Surrogate-model predictions

{"compound": "diamond cubic Si", "space_group": "Fd-3m", "system": "Ag substituting for Si next to Bi replacing a Si atom", "method": "surrogate HSE06", "remark": "shallow levels aren't counted", "thermodynamic 0/-1 level above the valence band [eV]": 0.74}
{"compound": "zinc-blende SiGe", "system": "V_Si-Ni_i pair, an ordered alloy", "method": "estimated HSE06", "remark": "shallow levels aren't counted", "thermodynamic -1/-2 level above the valence band [eV]": 0.69}
{"compound": "α-Al2O3", "system": "extra, interstitial F atom beside an extra, interstitial Co atom", "method": "surrogate HSE06", "reaction energy gain for Co_i(0) + F_i(-1) → Co_i–F_i(-1) [eV]": 0.44}
{"compound": "beta-Ga2O3", "system": "C_Ga-Fe_Ga pair", "method": "ML-HSE06", "remark": "shallow levels aren't counted", "transition level for +3/+2 relative to the VBM [eV]": 0.09}
{"compound": "diamond (C)", "system": "Ni replacing a C atom paired with O substituting for C", "method": "estimated HSE06", "fixed-charge binding energy (q = -2) [eV]": 4.32}
{"compound": "fluorite CeO2", "system": "nearest-neighbor pair of a Te_O substitution and Ag at a Ce site", "method": "ML-predicted HSE06", "remark": "shallow levels aren't counted", "energy of the +7/+5 transition above the valence band top [eV]": 0.15}
{"compound": "rock-salt MgO", "system": "complex of an As_Mg substitution and Zr on the Mg site", "method": "ML-estimated HSE06", "remark": "shallow levels aren't counted", "ε(-1/-2) − E_V [eV]": 6.35}
{"compound": "diamond-cubic Ge", "space_group": "Fd-3m", "system": "substitutional N on the Ge site directly beside an interstitial Ge atom", "method": "ML-HSE06", "binding energy for E_F pinned at mid-gap [eV]": 2.89}
{"compound": "wurtzite ZnO", "space_group": "P63mc", "system": "complex of C in place of one O atom and a Ga atom occupying a Zn site", "method": "estimated HSE06", "binding energy of the neutral pair [eV]": 1.5}
{"compound": "monoclinic HfO2", "system": "complex of a Ba_Hf substitution and an extra, interstitial N atom", "method": "ML-predicted HSE06", "remark": "shallow levels aren't counted", "ε(+3/+1) referenced to the valence band edge [eV]": 0.85}
{"compound": "4H-SiC", "system": "Ge_Si-In_Si pair", "method": "estimated HSE06", "pair binding energy (Ge_Si(0) + In_Si(-1) → Ge_Si–In_Si(-1)) [eV]": -0.1}
{"compound": "rutile TiO2", "system": "Re replacing a Ti atom paired with substitutional Si on the O sublattice", "method": "estimated HSE06", "remark": "shallow levels aren't counted", "position of the +7/+6 level above the VBM [eV]": 1.78}
{"compound": "wurtzite GaN", "system": "Hf at a Ga site beside As substituting for Ga", "method": "ML-estimated HSE06", "binding energy (positive if they attract) (As_Ga(+2) + Hf_Ga(+1) → As_Ga–Hf_Ga(+3)) [eV]": -0.81}
{"compound": "Hf0.5Zr0.5O2 in hafnia's polar orthorhombic form, with Hf and Zr in alternate (001) planes", "system": "Li_Zr-W_Hf pair", "method": "surrogate HSE06", "binding energy of the +2 complex [eV]": 0.44}
{"compound": "tetragonal SrTiO3", "system": "nearest-neighbour configuration of Sr on the Ti sublattice and substitutional Si on the O site", "method": "surrogate HSE06", "complex binding energy for total charge 0 [eV]": 0.9}
{"compound": "bixbyite In2O3", "space_group": "Ia-3", "system": "C at a site normally held by In as a nearest neighbour of the P-on-In substitution", "method": "ML-estimated HSE06", "energy lowering upon pairing, C_In(+1) + P_In(+2) → C_In–P_In(+3) [eV]": 0.87}